amorphous Al42Si32Ta26 oxynitride with 20% N | ML-r²SCAN (remark: a learned potential made the glass) | static dielectric constant 9.7
Mg4CdS5 (I4/m), P on S's site | an ML model of the study of a defect (r2SCAN, against HSE06's band edges) (remark: further charges may be stable) | defect's formation energy in mid-gap, under the growth that favours it 1.29 eV
(112)-oriented LiCu2PSe4 surface (I-4, #82) | ML-r2SCAN+rVV10 | ionization potential 5.34 eV
ScIr2 on AlGaAs2(110) | ML-r2SCAN with HSE06 band edges (remark: this method failed a lab check) | electron barrier 0.71 eV
Sr4Sb2Te (I4_1/amd, #141) | ML-r2SCAN+rVV10 | mean electron mass 0.46 electron masses
CaCdMn2Se4 (I-42m, #121) | ML-r2SCAN+rVV10 | mean lattice thermal conductivity with one isotope of each element at 300 K by the Boltzmann equation in r2SCAN 2.49 W/(m K)
Cs7Mo3O13 (P2_1/m, #11) | ML-r2SCAN+U | energy of formation -2.09 eV per atom
amorphous B0.72Si0.17La0.11O1.585 | ML-r2SCAN+rVV10 (remark: a learned potential made the glass) | Young's modulus 43.6 GPa
NbB2(10-11) (P6/mmm) contact on BaSe(100) (Fm-3m) | ML-r2SCAN+rVV10 with HSE06 band edges (remark: this method failed a lab check) | electron barrier 0.64 eV
Sr0.5Ca0.5SnO3/La0.5Bi0.5In0.5Y0.5O3 on SrTiO3(001) | an ML model of a dielectric-dependent hybrid + spin-orbit coupling (remark: this method failed a lab check) | electron barrier from the first layer into the second 0.85 eV
Cu2HgGeTeS3 (Cm, #8), magnesium atom occupying a copper lattice site (Mg_Cu) | an ML model of the study of a defect (r2SCAN, against HSE06's band edges) (remark: further charges may be stable) | defect's formation energy in mid-gap, under the growth that favours it 0.56 eV
junction between β-Al0.75Ga1.25O3 and β-Al1.5In0.25Ga0.25O3 (substrate: β-In0.25Ga1.75O3(001)) | an ML model of a dielectric-dependent hybrid + spin-orbit coupling (remark: this method failed a lab check) | hole barrier from the first layer into the second 0.26 eV